Machine-learning estimates, not calculations

We ran estimated DFT-HSE06 on the Cr(i)-Ti(Si) complex in 4H-CSi (space group P63mc, No. 186) (remark: shallow levels aren't counted) and found that its transition level above valence band (+2/+1) is 0.95 eV.
We ran ML-predicted DFT-HSE06 on Cu on Hf's site next to Sr on Hf's site in monoclinic HfO2 (space group P21/c) and found that its binding energy (positive if they attract) (Cu_Hf(-2) + Sr_Hf(-2) → Cu_Hf–Sr_Hf(-4)) is -0.18 eV.
When the Be(Ga)-B(Ga) complex in beta-Ga2O3 is calculated with ML-predicted DFT-HSE06, the binding energy (positive if they attract) (B_Ga(0) + Be_Ga(0) → B_Ga–Be_Ga(0)) is 0.19 eV.
We ran ML-DFT-HSE06 on the Vac(In)-Vac(In) complex in bixbyite In2O3 and found that its binding energy (positive if they attract) (v_In(-1) + v_In(0) → v_In–v_In(-1)) is 1.48 eV.
We ran estimated DFT-HSE06 on the N(i)-Co(i) complex in wurtzite AlN and found that its binding energy (positive if they attract) (between neutral defects) is 3.59 eV.
When vacancy-assisted diffusion of substitutional copper on aluminum sites in Al (space group Fm-3m, No. 225) (fcc) is calculated with estimated DFT-r2SCAN, the migration barrier is 0.75 eV.
When Mg on Zr's site next to interstitial Li in HfZrO4 (space group Pc) (an ordered alloy) is calculated with ML-predicted DFT-HSE06 (remark: shallow levels aren't counted), the transition level above valence band (+1/-1) is 0.95 eV.
When the Cu(Zr)-B(Zr) complex in monoclinic O2Zr is calculated with ML-DFT-HSE06, the binding energy (positive if they attract) (B_Zr(-1) + Cu_Zr(-1) → B_Zr–Cu_Zr(-2)) is 0.75 eV.
We ran estimated DFT-HSE06 on the Nb(Ga)-Mg(Ga) complex in zinc-blende AsGa and found that its binding energy (positive if they attract) (Mg_Ga(-1) + Nb_Ga(+1) → Mg_Ga–Nb_Ga(0)) is 0.33 eV.
We ran surrogate DFT-HSE06 on the Zn(Si)-P(O) complex in alpha-quartz O2Si (space group P3221, No. 154) and found that its binding energy (positive if they attract) (Fermi level at mid-gap) is 2.43 eV.
We ran surrogate DFT-r2SCAN on migration of the vanadium interstitial in yttrium aluminum oxide Y3Al5O12 (space group Ia-3d, No. 230) (garnet, +3 charge state) and found that its migration barrier is 1.17 eV.
When the Vac(Zn)-Ag(Zn) complex in zincite (OZn) is calculated with ML-predicted DFT-HSE06, the binding energy (positive if they attract) (between neutral defects) is 0.8 eV.